Estimated by a model fitted to DFT

When AgAlTe2 (110) covered by MgPd (100) is calculated with ML-r2SCAN+rVV10 (remark: this method failed a lab check: work of separation), the work of separation is 1.74 J/m².
When Hf2Te (001) covered by TiTe2 (0001) is calculated with ML-r2SCAN+rVV10, the work of separation is 0.71 J/m².
We ran ML-r2SCAN+rVV10 on PtIn2 (110) covered by Ti6O (0001) and found that its work of separation is 3.28 J/m².
We ran ML-r2SCAN+rVV10 on Ti5Si3 (10-11) covered by NbB (010) and found that its work of separation is 4.72 J/m².